W₂C(010) [Pbcn] contact to Se(101̄0) [P3₁21] / ML-r²SCAN+rVV10 with HSE06 band edges (remark: this method failed a lab check) / electron injection barrier: 1.17 eV
Ag(111) [Fm3̄m] contact to HgF₂(111) [Fm3̄m] / ML-r²SCAN+rVV10 with HSE06 band edges (remark: this method failed a lab check) / electron injection barrier: -0.07 eV
Ag(111) [Fm3̄m] contact to CaMg₂Sb₂(0001) [P3̄m1], lattice match 3 / ML-r²SCAN+rVV10 with HSE06 band edges (remark: this method failed a lab check) / electron injection barrier: 0.67 eV
P6/mmm HfB2(0001) on Fm-3m LaP(100) / ML-r²SCAN+rVV10 with HSE06 band edges (remark: this method failed a lab check) / electron injection barrier: -0.45 eV
SiTe₂(0001) [P3̄m1] contact to RbCaF₃(100) [Pm3̄m] / ML-r²SCAN+rVV10 with HSE06 band edges (remark: this method failed a lab check) / electron injection barrier: 5.29 eV
LaSb(100) [Fm3̄m] contact to ZnSnSb₂(100) [I4̄2d] / ML-r²SCAN+rVV10 with HSE06 band edges (remark: this method failed a lab check) / electron injection barrier: 0.41 eV
V₂AlC(101̄0) [P6₃/mmc] contact to HfO₂(101̄) [P2₁/c] / ML-r²SCAN+rVV10 with HSE06 band edges (remark: this method failed a lab check) / electron injection barrier: 1.56 eV
Ni₃B(001) [Pnma] contact to ZrO₂(101) [P4₂/nmc] / ML-r²SCAN+rVV10 with HSE06 band edges (remark: this method failed a lab check) / electron injection barrier: 1.92 eV
WSi₂(001) [I4/mmm] contact to GaP(100) [F4̄3m], lattice match 2 / ML-r²SCAN+rVV10 with HSE06 band edges (remark: this method failed a lab check) / electron injection barrier: 1.49 eV
Ta₂Ni(211) [I4/mcm] contact to Cs₂TeBr₆(100) [Fm3̄m] / ML-r²SCAN+rVV10 with HSE06 band edges (remark: this method failed a lab check) / electron injection barrier: 1.06 eV
AuSn(0001) [P6₃/mmc] contact to Lu₂Si₂O₇(010) [C2/m], lattice match 2 / ML-r²SCAN+rVV10 with HSE06 band edges (remark: this method failed a lab check) / electron injection barrier: 3.18 eV
Nb₃Ge(111) [Pm3̄n] contact to HfZrO₄(101) [P1̄] [baddeleyite (-101)] / ML-r²SCAN+rVV10 with HSE06 band edges (remark: this method failed a lab check) / electron injection barrier: 1.12 eV
ThGe(100) [Fm3̄m] contact to Ho₂O₃(110) [Ia3̄] / ML-r²SCAN+rVV10 with HSE06 band edges (remark: this method failed a lab check; 4f levels left out) / electron injection barrier: 1.47 eV
P6/mmm YGa2(10-11) on R-3 SbI3(10-11) / ML-r²SCAN+rVV10 with HSE06 band edges (remark: this method failed a lab check) / electron injection barrier: 0.52 eV
TaO₂(100) [P4₂/mnm] contact to GeTe(110) [Fm3̄m] / ML-r²SCAN+rVV10 with HSE06 band edges (remark: this method failed a lab check) / electron injection barrier: 0.18 eV
Cu(100) [Fm3̄m] contact to HfGeO₄(112) [I4₁/a] / ML-r²SCAN+rVV10 with HSE06 band edges (remark: this method failed a lab check) / electron injection barrier: 2.74 eV
TaN(101̄1) [P6̄m2] contact to BaS(100) [Fm3̄m] / ML-r²SCAN+rVV10 with HSE06 band edges (remark: this method failed a lab check) / electron injection barrier: 0.08 eV
I4/mcm Hf2Ge(211) on Pnma SrHfO3(010) / ML-r²SCAN+rVV10 with HSE06 band edges (remark: this method failed a lab check) / electron injection barrier: 1.60 eV
NbAu₂(112̄0) [P6/mmm] contact to ZnS(110) [F4̄3m], lattice match 2 / ML-r²SCAN+rVV10 with HSE06 band edges (remark: this method failed a lab check) / electron injection barrier: 1.36 eV
Pd₅B₂(100) [C2/c] contact to RbDyO₂(101̄4) [R3̄m] / ML-r²SCAN+rVV10 with HSE06 band edges (remark: this method failed a lab check; 4f levels left out) / electron injection barrier: 2.25 eV
Tc(0001) [P6₃/mmc] contact to GaN(101̄0) [P6₃mc] / ML-r²SCAN+rVV10 with HSE06 band edges (remark: this method failed a lab check) / electron injection barrier: 1.16 eV
ZrTe₂(0001) [P3̄m1] contact to BaZrO₃(110) [Pm3̄m] / ML-r²SCAN+rVV10 with HSE06 band edges (remark: this method failed a lab check) / electron injection barrier: 2.52 eV
Hf(101̄0) [P6₃/mmc] contact to CaF₂(111) [Fm3̄m], lattice match 2 / ML-r²SCAN+rVV10 with HSE06 band edges (remark: this method failed a lab check) / electron injection barrier: 2.23 eV
Pnma NiGe(101) on R-3c Al2O3(0001) / ML-r²SCAN+rVV10 with HSE06 band edges (remark: this method failed a lab check) / electron injection barrier: 4.84 eV